Properties predicted by machine learning for possibly hypothetical materials (not calculations).

Task: estimate the ML-r2SCAN result for Ba2Ni4Ga3Ge (space group P-4m2).
Answer: minimum principal-axis bare plasma energy ħω_p,min 2.25 eV